Approximate values from a learned model:

[ML-DFT (PBEsol)] La2InN (#63): room-temperature resistivity = 96 μΩ-cm
[ML-HSE06 hybrid DFT] CsNa2Bi (#59), (100) face, from the bulk band edges: ionization energy = 2.43 eV
[ML-r2SCAN meta-GGA] a-In0.7Zn0.3O1.35 (remark: a learned potential made the glass): static k value = 15.3
[ML-r2SCAN meta-GGA] a-ZrO2 covered by Pd3Cr, with 7 O/nm² at the interface (remark: a learned potential made the glass): unrelaxed Wad = 2.60 J m⁻²
[ML-HSE06 hybrid DFT] YIn3O6 (R-3), (10-11) surface, from the bulk band edges: ionization energy = 7.09 eV
[ML-r2SCAN with hybrid band edges] amorphous Pr2O3 on Si (remark: a learned potential made the glass; this method failed a lab check; 4f levels left out): conduction band offset (insulator minus the semiconductor) = 1.59 eV
[ML-r2SCAN meta-GGA] Y4GePd9Au2 (#29): intraband plasma frequency = 2.84 eV
[ML-r2SCAN+rVV10 with HSE06 band edges] cubic GaP(110) with an orthorhombic perovskite NaMgF3(001) overlayer: valence band offset ΔEv (positive if lower in the substrate) = -6.08 eV
[ML-r2SCAN+rVV10] hexagonal Sm(0001) on a rhombohedral KLaS2(0001) substrate (remark: this method failed a lab check): interfacial work of separation = 0.24 J m⁻²
[ML-HSE06 + SOC] Si/GaAsP (P fraction 0.375) heterojunction (substrate: Si0.15625Ge0.84375(001)) (remark: this method failed a lab check): valence band offset ΔEv (positive if lower in the second layer) = 0.00 eV
[ML-r2SCAN+rVV10 with HSE06 band edges] cubic Cu3TaSe4(110) with a cubic Na2S(111) overlayer: valence band offset ΔEv (positive if lower in the substrate) = -0.66 eV
[ML-r2SCAN meta-GGA] a-HfO2 covered by Bi3Ta (remark: a learned potential made the glass): unrelaxed Wad = 0.26 J m⁻²
[ML-r2SCAN+rVV10] a-Al2O3-La2O3-P2O5 (37 mol% La2O3 and 19 mol% P2O5, balance Al2O3) (remark: a learned potential made the glass): elastic modulus = 84 GPa
[ML-HSE06 hybrid DFT] Ca3Al(BO3)3 (#148): estimated energy gap = 7.22 eV
[ML-r2SCAN+rVV10] Li3Mg6Al3Se4S8 (#82): bulk modulus K = 49.4 GPa
[ML-HSE06 hybrid DFT] CsRb2CuO2 (#139): estimated energy gap = 2.71 eV